Learned estimates of DFT results for possibly hypothetical materials:

Calculations on the junction between β-Al1.5Ga0.5O3 and β-AlIn0.5Ga0.5O3, pseudomorphic on β-Ga2O3(010) with an ML model of a dielectric-dependent hybrid+SOC (remark: this method failed a lab check) yield a hole barrier from the first layer into the second of -0.07 eV.
With ML-r²SCAN, we obtain for HfPo2O6 [#136] a hole mass of 0.94 m_e.
Calculations on Si0.25Ge0.75/Si0.875Ge0.09375Sn0.03125 on Si0.25Ge0.75(001) with ML-HSE06+SOC (remark: this method failed a lab check) yield a hole barrier from the first layer into the second of 0.32 eV.
With ML-r2SCAN+rVV10 with HSE06 band edges, we obtain for the AlN (10-10) (P6_3mc)/SiS2 (100) (Ibam) heterojunction a valence offset (film less substrate) of 0.61 eV.
With ML-r²SCAN, we obtain for Ca2CuAlO5 [#46] a formation energy of -2.57 eV per atom.
Calculations on amorphous GaAsTe (atomic ratio Ga:As:Te = 12:41:47) with ML-r2SCAN+D3 (remark: a learned potential made the glass) yield a formation energy of 0.01 eV/atom.
Calculations on Cl_O in SrAu2O4 [#88] with ML-HSE06 (remark: further charges may be stable) yield a transition level above valence band (+1/0) of 2.48 eV.
With ML-r2SCAN+rVV10 with HSE06 band edges, we obtain for the LaOF (100) (P4/nmm)/InGaO3 (11-20) (P6_3/mmc) heterojunction a valence offset (film less substrate) of -0.02 eV.
With ML-r2SCAN with HSE06 band edges, we obtain for the Mo5Si3/AlN (0001) interface (remark: this method failed a lab check) an electron barrier of 2.44 eV.
With ML-r²SCAN, we obtain for TiSb2 on ZnS(110) an interface energy of 0.67 J/m².
With ML-r2SCAN+rVV10 with HSE06 band edges, we obtain for P63/mcm Hf5Al3N(10-10) on Fm-3m HgF2(111) (remark: this method failed a lab check) an electron barrier of -0.26 eV.
Calculations on Si6F8O4 [#2] with ML-r2SCAN+rVV10 yield a predicted band gap of 3.35 eV.